However they are worded, all statements below give machine-learned estimates of the named method's results, not calculations or measurements. Some random noise has been added.

Result for a single Cr interstitial at the buried interface of Cr3Si-covered Si(110) (remark: an idealized interface), ML-r2SCAN level, bulk-to-interface transfer energy (dopant energy at the best interface site minus that in the semiconductor): about -2.50 eV.
Evaluating the segregation energy (minimum dopant energy over interface sites minus its energy within the semiconductor) for In on a host lattice site at an interface site in the CuSe2/Si(001) stack (remark: an idealized interface) with ML-r2SCAN gives -1.8 eV.
The ML-r2SCAN+rVV10 data give the separation energy per unit area (after relaxation, impurity kept on the side that minimizes the energy) for the Bi(0001)/Ti-ended aluminium diboride-type TiB2(0001) stack with 7.1e14 atoms/cm² of N between the layers (remark: this method has passed no lab check, and failed one on pairs that react) as about 0.99 J/m2.
For the defect binding energy (pair and separate parts all uncharged, positive means bound) of a single Ag atom replacing Si immediately neighbouring Co substituting for Si in Si (Fd-3m), ML-HSE06 yields 0.30 eV.
Based on ML-HSE06, the pair binding energy (energy of the isolated neutral defects minus that of the neutral pair) for a complex of the Au interstitial and the S-on-O substitution at nearest-neighbour separation in orthorhombic Si2N2O is estimated at about 0.1 eV.
For S on the Se sublattice next to the Sc-on-W substitution in monolayer WSe2, the pair dissociation energy (energy needed to split the neutral pair into isolated neutral defects) expected from ML-HSE06 is 0.7 eV.
